Estimated by a model fitted to DFT

Compound & Case & Method & Remark & ε(−/0) − E$_{v}$ [eV] \\
\hline
alpha-quartz SiO$_{2}$ & Cd-for-Si substitution complexed with a P-for-O substitution & surrogate HSE06 & shallow levels aren't counted & 3.57 \\